Ca4Mg2CdF14 [R32] was studied in ML-r²SCAN, where its static dielectric constant equals 9.3.
Within ML-r2SCAN and HSE06, Pb3ScRu2O9 [P63/mmc] is found to have a static dielectric constant of 60.6.
Y3UO7 [Cmcm] was studied in ML-r2SCAN+U, with HSE06's ε∞, where its static dielectric constant equals 26.2.
Within ML-r²SCAN, C17H12N2O3 [Cc] is found to have a static dielectric constant of 4.24.
FrGaH4 [Pnma] was studied in ML-r²SCAN, where its static dielectric constant equals 6.8.
Within ML-r2SCAN+U and HSE06, CoCrO2 [R-3m] is found to have a static dielectric constant of 10.3.
Within ML-r²SCAN, silver(I) selenite [P21/c] is found to have a static dielectric constant of 10.4.
Within ML-r2SCAN and r2SCAN+rVV10, Ca3CoO4 [Pmmm] is found to have a static dielectric constant of 19.8.
ordered Zn0.5Cd0.5S [I-42d] was studied in ML-r²SCAN, where its static dielectric constant equals 8.9.
Within ML-LDA, NaLi17O9 [Imm2] is found to have a static dielectric constant of 9.1.
Tl2Ag4Te3O9 [P4/nmm] was studied in ML-r²SCAN, where its static dielectric constant equals 16.9.
KBa5Hf5TaO18 [Pmmm] was studied in ML-r²SCAN, where its static dielectric constant equals 53.3.